Note: every value here is a machine-learned estimate of the named method's result; none was calculated or measured. Some random noise has been added.

For reference, the ML-HSE06 total neutral-cluster binding energy for the SnBi3V cluster in silicon is 5.6 eV.
The ML-HSE06 result for the interstitial binding energy (relative to the existing neutral cluster and a distant neutral interstitial, positive if bound) of the complex formed when the Cr_i defect joins a vacant site bordered by four In in substitutional positions in germanium is 1.9 eV.
For the defect-defect binding energy for F substituting for Ge directly beside In at a site normally held by Si in SiGe (remark: all defects neutral), the ML-HSE06 value is 2.4 eV.
[ML-HSE06] The binding energy for a single Cu atom replacing Si with one Be atom in place of a host Si atom as its nearest neighbour in SiGe, ordered as zinc blende (the real alloy is random) (remark: all defects neutral) is 0.67 eV.
If you need the binding energy (neutral pair relative to its separate neutral parts, positive if bound) for Si (Fd-3m) with N substituting for Si sitting right next to an interstitial Cu atom, ML-HSE06 gives about 1.74 eV.
This section concerns Nb at a site normally held by Ge and the Cu-on-Si substitution side by side in SiGe, ordered as zinc blende (the real alloy is random), whose neutral-state binding energy in ML-HSE06 is 1.6 eV.
Modelling interstitial Na bound to the Te3V complex in germanium with ML-HSE06, one finds that the capture energy (drop in energy on adding one neutral interstitial to the neutral cluster) is 0.78 eV.
Q: What is the ML-HSE06 association energy (energy released on pairing, with all species neutral) for O at an interstitial site adjacent to one Nb atom in an interstitial position in SiGe, ordered as zinc blende (the real alloy is random)? A: 0.7 eV.
Here the pair stabilization energy (energy saved by combining two neutral defects into a neutral complex) for a pair of adjacent defects in SiGe, ordered as zinc blende (the real alloy is random) comprising the Zn_i defect and interstitial vanadium is given by ML-HSE06 as 1.4 eV.
Within the ML-HSE06 approximation, the attachment energy (one extra neutral interstitial joining a neutral cluster, positive if bound) for a dopant-vacancy complex of composition AsV in silicon after capturing interstitial Nb takes the value 2.9 eV.
Q: What is the ML-HSE06 binding energy for germanium with a single S interstitial sitting right next to a substitutional Te atom (remark: all defects neutral)? A: 0.74 eV.
According to ML-HSE06, the defect binding energy (pair and separate parts all uncharged, positive means bound) for the Ti_Si substitutional defect directly beside Bi on a host lattice site in silicon equals 1.5 eV.
ML-HSE06 interstitial trapping energy for interstitial Na trapped by a complex of one vacancy and two Sb on adjoining lattice sites in germanium (remark: all defects neutral): 1.4 eV.
For the complex formed when an interstitial Ti atom joins the vacancy-centred BV cluster in Si (Fd-3m) (remark: all defects neutral), we find the ML-HSE06 interstitial-to-cluster binding energy to be about 3.9 eV.
For the 1NN complex of the Bi-on-Si substitution with the Ca_Si substitutional defect in silicon, the ML-HSE06 pair binding energy (energy of the isolated neutral defects minus that of the neutral pair) is about 1.9 eV.
